Within ML-r2SCAN, without spin-orbit coupling, averaged at 300 K, over all directions, monoclinic O₄₈Sn₁₂TeTi₁₁ [No. 10] is found to have an avg. mh* of 4.0 m_0.